Estimated by a model fitted to DFT

m-HfO2, vacancy of Hf next to interstitial Be
functional: ML-estimated HSE06
energy released by the reaction v_Hf(0) + Be_i(+2) → v_Hf–Be_i(+2): 1.66 eV

β-Ga2O3, K_i defect adjacent to P at a site normally held by Ga
functional: surrogate HSE06
defect-pair binding energy for P_Ga(+2) + K_i(+1) → P_Ga–K_i(+3): -0.62 eV

α-Al2O3, Fe occupying one Al site in the first coordination shell of N substituting for O
functional: ML-estimated HSE06
neutral binding energy: 0.58 eV

wurtzite GaN, complex of the N vacancy and a vacancy on the N site
functional: ML-estimated HSE06
binding energy for E_F pinned at mid-gap: -0.23 eV

2H-MoS2 (P63/mmc), Si on S's site next to interstitial Mn
functional: ML-estimated HSE06
fixed-charge binding energy (q = 0): 1.87 eV

cubic BN, Ga on B's site next to a vacancy of N
functional: ML-predicted HSE06
binding energy of the neutral pair: 3.13 eV

Hf0.5Zr0.5O2 in hafnia's polar orthorhombic form, with Hf and Zr in alternate (001) planes, Li_Zr substitution paired with a H_i interstitial
functional: ML-HSE06
neutral complex dissociation energy: 5.15 eV

monoclinic ZrO2 (P21/c), nearest-neighbor pair of In in place of one Zr atom and Al replacing a Zr atom
functional: surrogate HSE06
equilibrium binding energy at the host's own trapped hole's level: 1.22 eV

4H-SiC, Cr interstitial beside a Si vacancy
functional: surrogate HSE06
pair binding energy for a Fermi level at mid-gap: 4.2 eV

diamond cubic Si (Fd-3m), P at a site normally held by Si immediately neighbouring one Li atom in an interstitial position
functional: surrogate HSE06
binding energy (positive if they attract) (P_Si(+1) + Li_i(+1) + 2 e⁻ → P_Si–Li_i(0)): -0.01 eV

zinc-blende InP (F-43m), Mg in place of one In atom paired with Ti substituting for In
functional: ML-predicted HSE06
defect-pair binding energy for Mg_In(-1) + Ti_In(+1) → Mg_In–Ti_In(0): 0.31 eV

InGaZnO4 (P2/m), Zr replacing a Ga atom beside F at an O site, an ordered alloy
functional: ML-HSE06
E_B (neutral): -0.3 eV

litharge-type SnO, Zr atom occupying a Sn site beside Ga on the Sn site
functional: ML-estimated HSE06
binding energy (positive if they attract) (between neutral defects): 0.04 eV

CuAu-I ordered InGaAs2, substitutional Re on the In sublattice beside Mo replacing an In atom, an ordered alloy
functional: ML-predicted HSE06
neutral-state association energy: 0.18 eV

wurtzite AlN, nearest-neighbour pair of the Na_i defect and the Zn-on-Al substitution
functional: ML-HSE06
binding energy (positive if they attract) (Zn_Al(-1) + Na_i(+1) → Zn_Al–Na_i(0)): 0.87 eV

bixbyite In2O3, Ga_In substitutional defect next to As on the O sublattice
functional: surrogate HSE06
complex binding energy for total charge -1: 0.55 eV

α-quartz SiO2, vacant Si site next to a H_i interstitial
functional: ML-estimated HSE06
pair binding energy (v_Si(-2) + H_i(-1) → v_Si–H_i(-3)): 4.68 eV

zinc-blende SiGe, Pd on the Ge site next to Sn in place of one Ge atom, an ordered alloy
functional: ML-predicted HSE06
energy released by the reaction Pd_Ge(-2) + Sn_Ge(0) → Pd_Ge–Sn_Ge(-2): 0.02 eV